| crystal | space group | system | theory | remark | result |
|---|---|---|---|---|---|
| YMn4P2 | P42/mnm | - | ML-r2SCAN meta-GGA | - | bulk resistivity at room temperature 94 μΩ·cm |
| rhombohedral SmOF | - | - | ML-HSE06 hybrid DFT | - | electronic part of the relative permittivity (εel) 3.22 |
| ordered Mg0.5Zn0.5Ga2GeN4 | #1 | - | ML-r2SCANh | without LO-TO splitting | top zone-centre optical mode 754 cm⁻¹ |
| MnNi4 | Cmmm | - | ML-r2SCAN, quasi-harmonic to first order | - | direction-averaged linear expansion coefficient αL(300 K) computed with the r2SCAN functional 11.4 ×10⁻⁶ K⁻¹ |
| D03 Fe3Si(111) deposited on cubic TiN(100) | - | - | ML-r2SCAN+rVV10 | this method failed a lab check | ideal work of separation 2.97 J/m2 |
| Ti2Ni3Zn | P63/mmc | (10-10) surface | ML-r2SCAN meta-GGA | - | work function φ 4.10 eV |
| 46.9Al2O3·28.1SiO2·9.4Y2O3·15.6TiO2 glass | - | - | ML-r2SCAN meta-GGA | a learned potential made the glass | energy of formation -3.18 eV atom⁻¹ |
| FeGeS | #14 | - | ML-r2SCAN meta-GGA | - | electron effective mass m* 1.72 m₀ |
| Y2PdAl6 | Cmc21 | - | ML-r2SCAN meta-GGA | - | bulk elastic modulus 89 GPa |
| Zr0.92Y0.08O0.98N0.653 glass | - | - | ML-r2SCAN+rVV10 | a learned potential made the glass | density ρ 5.54 g/cc |
| La6AuGe2 | #189 | - | ML-r2SCAN meta-GGA | - | E_f -0.66 eV atom⁻¹ |
| ScMgPdGa | #160 | - | ML-r2SCAN meta-GGA | - | E_f -0.64 eV atom⁻¹ |
| Al5C3N | #194 | B incorporated on the C sublattice (BC) | ML-HSE06 hybrid DFT | further charges may be stable | trap level Et − Ev (0/−) 0.25 eV |
| Co2NaSn | Fm-3m | (110) surface | an ML model of the study of adsorption in HSE06+D4 (starting from r2SCAN's structures) | - | adsorption energy of hydrogen from HSE06 with the D4 dispersion correction -1.02 eV |
| hexagonal AlN(10-10) covered by hexagonal MoC(11-20) | - | - | ML-r2SCAN+rVV10 with HSE06 band edges | this method failed a lab check | φBn 2.55 eV |
| Ra4InNbO8(111) surface | #65 | from the bulk band edges | ML-HSE06 hybrid DFT | - | ionization potential (IP) 4.41 eV |
| MgZn2N2 | #164 | Fe incorporated on the Mg sublattice (FeMg) | ML-r2SCAN with HSE06 band edges | further charges may be stable | trap level Et − Ev (+/0) 1.10 eV |
| 54.1SiO2·35.4SnO2·10.5In2O3 glass | - | - | ML-r2SCAN+rVV10 | a learned potential made the glass | formation energy E_f -2.31 eV atom⁻¹ |
| 61Al2O3·30.5SrO·8.5P2O5 glass | - | - | ML-r2SCAN+rVV10 | a learned potential made the glass | formation energy E_f -3.19 eV atom⁻¹ |
| PbZr3O8(001) surface | #12 | - | ML-r2SCAN meta-GGA | - | ionization potential (IP) 7.19 eV |
| 54.8Al2O3·26.9Y2O3·10.6La2O3·7.7SiO2 glass | - | - | ML-r2SCAN meta-GGA | a learned potential made the glass | energy of formation -3.38 eV atom⁻¹ |
| Ba2ScInO5 | #46 | - | ML-r2SCAN meta-GGA | - | electronic part of the relative permittivity (εel) 4.05 |
| cubic SrTiO3(100) deposited on TiSi2(001) [Cmcm] | - | - | ML-r2SCAN+rVV10 | this method failed a lab check | ideal work of separation 1.54 J/m2 |
| K6ZrPo6Se2S15 | #2 | - | ML-r2SCAN meta-GGA | - | bulk elastic modulus 24.9 GPa |
| K2C5O9N8 | P-1 | - | ML-r2SCAN meta-GGA | - | modulus of rigidity 5.6 GPa |
| amorphous Si23Ba50Se27 | - | - | ML-r2SCAN+rVV10 | a learned potential made the glass | modulus of elasticity 29.5 GPa |
| BaRh2Ga | Pnma | - | ML-r2SCAN+rVV10 | - | E_f -0.47 eV atom⁻¹ |
| BaAg(SO4)2 | #12 | - | ML-r2SCAN meta-GGA | - | modulus of rigidity 18.6 GPa |
| NiAl31O48 | Cc | - | ML-r2SCAN meta-GGA | without LO-TO splitting | top zone-centre optical mode 892 cm⁻¹ |
| MgRh2Ir | #44 | - | ML-r2SCAN meta-GGA | - | bulk elastic modulus 221 GPa |
| CdZnSe2 | Pmn21 | In on Cd's site | ML-DD-RSH-CAM | further charges may be stable | trap level Et − Ev (+/0) 2.38 eV |
| LaOF | #129 | vanadium incorporated on the La sublattice | ML-r2SCAN with HSE06 band edges | further charges may be stable | trap level Et − Ev (+/0) 2.97 eV |